Values estimated by a neural network for known or invented materials (not simulated directly):

Sr4Ca3 in Immm, neutral missing Ca atom (VCa), μ_Ca at the Ca-rich limit by ML-r²SCAN => formation energy 0.7 eV